Predictions of a model fitted to DFT for materials that may not exist (not calculations):

Compound  Symmetry  Theory  Remark  Estimated band gap [eV]
CoCr₈Si₃  P422, No. 89  ML-GGA-PBEsol  -  0.00
Y2ZnSi6Pt4W4  Immm  ML-r²SCAN  -  0.00
In₂IrRh  Fm3̄m, No. 225  ML-r²SCAN  -  0.00
AgZn18W17N36  P-6m2  ML-r²SCAN  -  0.00
UPtKSb₃  P3m1, No. 156  ML-r²SCAN  -  0.00
PbNiPrH₂  P6₃/mmc, No. 194  ML-r²SCAN  4f levels left out  0.00
Mn₂CoS₄  C2/m, No. 12  ML-vdW-DF-cx  -  0.00
Zr₁₀Cu₅Ge₁₀Pt₂Rh₃  Pmc2₁, No. 26  ML-r²SCAN  -  0.00
Fe₂WP₁₂  Pbcn, No. 60  ML-r²SCAN  -  0.03
Zn9Pd14Pb2  I-42m  ML-r²SCAN  -  0.00
Ni2Mo2C3  Cmcm  ML-r²SCAN  -  0.00
CaMg7Si4  P-43m  ML-r²SCAN  -  0.43
BaNaCl₃  P3̄, No. 147  ML-r2SCAN+rVV10  -  5.81
Si₄TlPt₄O₁₁  P1̄, No. 2  ML-r²SCAN  -  0.00
PtOCl2  Pca21  ML-r2SCAN+rVV10  -  1.26
Ga₂SiS  I4̄2d, No. 122  ML-r2SCAN+rVV10  -  1.68
Co₂Zr₃Ge₄  P6₁22, No. 178  ML-r²SCAN  -  0.00
ZrK₂Te₃  C2/m, No. 12  ML-r2SCAN+rVV10  -  1.11
CdCeK₂O₄  P2/m, No. 10  ML-r²SCAN  -  2.24
PtLaGe₂Si  I4mm, No. 107  ML-r²SCAN  -  0.00
Al₃Ga₈Sr₃  P3̄, No. 147  ML-r²SCAN  -  0.00
Ba7Ni2Ag2  Immm  ML-r²SCAN  -  0.00
ZrTa2WMoO13  Pm  ML-r²SCAN  -  2.49
La5AuZn2  I4/mcm  ML-r²SCAN  -  0.00
BaTiSO6  P-31c  ML-r²SCAN  -  2.68
C14H18BrN3O4  P-1  ML-r2SCAN+rVV10  -  2.77
C5H7Cl3N2  P-1  ML-r2SCAN+rVV10  -  3.42
Pd₂CuNiF₈  I4̄2m, No. 121  ML-r2SCAN+U  -  1.11
ReBaSbO₇  R3̄, No. 148  ML-r²SCAN  -  3.24
Sn₂Ge₂Te₂Pd₇Pt₇  P6̄m2, No. 187  ML-r²SCAN  -  0.00
Au₂Ag₆Al₁₈Sc  P4/mmm, No. 123  ML-r²SCAN  -  0.00
BiAc₂HO  I4̄m2, No. 119  ML-r²SCAN  -  0.65